Estimated by a model fitted to DFT

When the technetium(0001)/hafnium digermanide (010) interface is calculated with ML-estimated r2SCAN+rVV10, the interface separation energy is 3.75 J/m².
We ran ML-estimated r2SCAN+rVV10 on vanadium(110)/niobium nitride (001) (remark: this method has passed no lab check, and failed one on pairs that react) and found that its work of interfacial separation per unit area is 3.7 J/m².
When the titanium monosilicide (210)/indium tantalate (010) interface is calculated with ML-estimated r2SCAN+rVV10 (remark: this method failed a lab check: work of separation), the interface separation energy is 1.79 J/m².
When the tantalum ditelluride (20-1)/platinum disulfide (0001) interface is calculated with ML-estimated r2SCAN+rVV10 (remark: this method failed a lab check: work of separation), the interface separation energy is 0.36 J/m².
We ran ML-estimated r2SCAN+rVV10 on P-6m2 TaN(10-11) on Fm-3m CoSi2(111) and found that its interface separation energy is 3.64 J/m².
We ran ML-estimated r2SCAN+rVV10 on the CoSn(10-10)/platinum disulfide (0001) interface (remark: this method failed a lab check: work of separation) and found that its interface separation energy is 1.27 J/m².
We ran ML-estimated r2SCAN+rVV10 on the Co2MnAl(110)/barium selenide (100) interface (remark: this method failed a lab check: work of separation) and found that its interface separation energy is 0.94 J/m².
We ran ML-estimated r2SCAN+rVV10 on the hafnium dihydride (112)/ZrIr3(110) interface and found that its interface separation energy is 4.16 J/m².
We ran ML-estimated r2SCAN+rVV10 on the Th2N2Te(101)/bismuth selenide (0001) interface and found that its interface separation energy is 0.59 J/m².
We ran ML-estimated r2SCAN+rVV10 on the trimolybdenum silicide (110)/palladium monogermanide (111) interface and found that its interface separation energy is 3.85 J/m².
When Fm-3m Pd(100) on I4/mmm Ba2ZnN2(001) is calculated with ML-estimated r2SCAN+rVV10 (remark: this method failed a lab check: work of separation), the interface separation energy is 1.55 J/m².
We ran ML-estimated r2SCAN+rVV10 on Pnnm RuP2(010) on Fd-3m Si(111) and found that its interface separation energy is 2.36 J/m².
When the zirconium monosilicide (001)/rhombohedral indium monoselenide (0001) interface is calculated with ML-estimated r2SCAN+rVV10 (remark: this method failed a lab check: work of separation), the interface separation energy is 0.79 J/m².
We ran ML-estimated r2SCAN+rVV10 on the titanium diboride (10-11)/magnesium iodide (0001) interface (remark: this method failed a lab check: work of separation) and found that its interface separation energy is 0.33 J/m².
We ran ML-estimated r2SCAN+rVV10 on the hafnium dihydride (101)/magnesium germanium phosphide (110) interface (remark: this method failed a lab check: work of separation) and found that its interface separation energy is 1.58 J/m².
We ran ML-estimated r2SCAN+rVV10 on the silver(100)/Ni3Ge(100) interface and found that its interface separation energy is 3.37 J/m².
When Cmc21 Bi2GeO5(100) on R-3m CdCN2(11-20) is calculated with ML-estimated r2SCAN+rVV10, the interface separation energy is 1.23 J/m².
When AgMg(110)/magnesium carbonate (10−14) is calculated with ML-estimated r2SCAN+rVV10 (remark: this method failed a lab check: a work of adhesion's change between two substrates), the work of interfacial separation per unit area is 0.53 J/m².
When nickel monoaluminide (110)/cadmium fluoride (111) is calculated with ML-estimated r2SCAN+rVV10 (remark: this method failed a lab check: a work of adhesion's change between two substrates), the work of interfacial separation per unit area is 0.99 J/m².
When the Hf3Ge(100)/TaIr3(100) interface is calculated with ML-estimated r2SCAN+rVV10, the interface separation energy is 5.51 J/m².
We ran ML-estimated r2SCAN+rVV10 on the SrHg(110)/cobalt(II,III) oxide (110) interface (remark: this method failed a lab check: work of separation) and found that its interface separation energy is 3.15 J/m².
We ran ML-estimated r2SCAN+rVV10 on Pnma Sb2Se3(100) on I4/mcm BaTe2(112) and found that its interface separation energy is 0.35 J/m².
When Pm-3m PrMg(100) on Fm-3m KF(100) is calculated with ML-estimated r2SCAN+rVV10 (remark: this method failed a lab check: work of separation), the interface separation energy is 0.7 J/m².
We ran ML-estimated r2SCAN+rVV10 on the NbRu(101)/ThIr5(0001) interface and found that its interface separation energy is 5.75 J/m².
When the zirconium pentatelluride (010)/LaCu2(10-11) interface is calculated with ML-estimated r2SCAN+rVV10, the interface separation energy is 1.46 J/m².
We ran ML-estimated r2SCAN+rVV10 on P21/m HfSe3(10-1) on R3m GeTe(11-20) and found that its interface separation energy is 0.37 J/m².
We ran ML-estimated r2SCAN+rVV10 on barium(110)/calcium tungstate (112) (remark: this method failed a lab check: a work of adhesion's change between two substrates) and found that its work of interfacial separation per unit area is 0.91 J/m².
We ran ML-estimated r2SCAN+rVV10 on the chromia(0001)/strontium fluoride (111) interface and found that its interface separation energy is 0.82 J/m².
We ran ML-estimated r2SCAN+rVV10 on the dihafnium sulfide (0001)/Nb4O5(201) interface and found that its interface separation energy is 3.6 J/m².
When the Ba3In2O6(001)/Cu2HgSiTe4(001) interface is calculated with ML-estimated r2SCAN+rVV10, the interface separation energy is 0.73 J/m².
We ran ML-estimated r2SCAN+rVV10 on the YNi2(100)/Ta5B6(010) interface and found that its interface separation energy is 4.87 J/m².
When I4/mcm Ta2B(001) on P-6m2 ZrTe(10-10) is calculated with ML-estimated r2SCAN+rVV10, the interface separation energy is 1.92 J/m².